Estimates, from a fitted model

# ML-estimated formation enthalpy [eV/atom]; ML-estimated thermal conductivity [W/(cm K)]; ML-estimated Debye temperature [K]
monoclinic FFeGa2S4 (space group C2/m, no. 12): -1.15 0.028 313
Ca2NiO2: -2.35 0.037 446
CCl2Yb2: -1.68 0.027 208
Ca3H6O12Te2: -1.82 0.018 430
hexagonal Al0.4NbCu1.6 (space group P6_3/mmc, no. 194): -0.19 0.19 381
PdBr4: -0.26 0.017 130
CuHg: 0.00 0.8 158
As4BrNdO13Pd2: -1.60 0.033 307